Surrogate-model predictions

According to ML-r2SCAN+rVV10, rhombohedral LaCuO2(01-12)/rock-salt NaI(100) has a W_sep of 0.4 J m-2.
At the ML-r2SCAN+rVV10 level, PbFCl-type NdSF(001)/cubic BaS(100) shows a W_sep of 0.4 J m-2.